Surrogate-model predictions

Task: estimate the surrogate r2SCAN+rVV10 result for cubic lithium telluride (111) with an α-CaF<sub>2</sub> (111) overlayer.
Answer: work of separation W<sub>sep</sub> 0.4 J m⁻²

Task: estimate the surrogate r2SCAN+rVV10 result for P6/mmm TaB2(0001) on Cmcm BaPdS2(110) (remark: this method failed a lab check: work of separation).
Answer: work of separation W<sub>sep</sub> 2.8 J m⁻²

Q: What does surrogate r2SCAN+rVV10 give for B-terminated tantalum diboride (0001) covered by calcium (001) (remark: this method has passed no lab check, and failed one on pairs that react)?
A: The work of separation W<sub>sep</sub> is 2.9 J m⁻².

Task: estimate the surrogate r2SCAN+rVV10 result for cubic LaZn (111) with a hexagonal niobium diselenide (0001) overlayer.
Answer: work of separation W<sub>sep</sub> 2.1 J m⁻²

Task: estimate the surrogate r2SCAN+rVV10 result for D019 trititanium aluminide (10-10) with a 3C-Ag (100) overlayer.
Answer: work of separation W<sub>sep</sub> 2.9 J m⁻²

Q: What does surrogate r2SCAN+rVV10 give for full-Heusler Co<sub>2</sub>FeGa (111) with an orthorhombic platinum monogermanide (011) overlayer?
A: The work of separation W<sub>sep</sub> is 3.3 J m⁻².

Q: What does surrogate r2SCAN+rVV10 give for C2/m Nb2Se(100) on Pnma Ca2Sn(100) (remark: this method failed a lab check: work of separation)?
A: The work of separation W<sub>sep</sub> is 1.3 J m⁻².

Q: What does surrogate r2SCAN+rVV10 give for Hf(0001) on Si-ended V3Si(111) (A15 structure) (remark: this method has passed no lab check, and failed one on pairs that react)?
A: The work of separation W<sub>sep</sub> is 4 J m⁻².

Q: What does surrogate r2SCAN+rVV10 give for cubic Mo<sub>3</sub>Ge (111) with a hexagonal ruthenium (0001) overlayer?
A: The work of separation W<sub>sep</sub> is 4.7 J m⁻².

Task: estimate the surrogate r2SCAN+rVV10 result for pyrite-type palladium diantimonide (110) with a body-centered cubic tungsten (100) overlayer.
Answer: work of separation W<sub>sep</sub> 3.7 J m⁻²

Q: What does surrogate r2SCAN+rVV10 give for rhombohedral RbLuS<sub>2</sub> (10-14) with a tetragonal V<sub>8</sub>N (110) overlayer (remark: this method failed a lab check: work of separation)?
A: The work of separation W<sub>sep</sub> is 1.3 J m⁻².

Q: What does surrogate r2SCAN+rVV10 give for Fm-3m RbI(100) on Pnna GeAsSe(001)?
A: The work of separation W<sub>sep</sub> is 0.2 J m⁻².